# ML estimates for real and hypothetical materials (not simulated directly)

We ran ML-DFT-HSE06 on the (101) face of La7PdNb24O72 [No. 1] (from the bulk band edges) and found that its ionization potential (IP) is 7.71 eV.
We ran ML-G0W0 with spin-orbit coupling on RbHSeO4 [No. 19] and found that its predicted band gap Eg is 7.85 eV.
When the (10-10) surface of Zr2CBi2 [P63/mmc] is calculated with an ML model of the study of adsorption in HSE06+D4 (starting from r²SCAN's structures), the adsorption energy of hydrogen from HSE06 with the D4 dispersion correction is -0.51 eV.
When a-Ge15As19Te9Se57 (at.%) is calculated with ML-r²SCAN+rVV10 (remark: a learned potential made the glass), the density ρ is 4.40 g cm⁻³.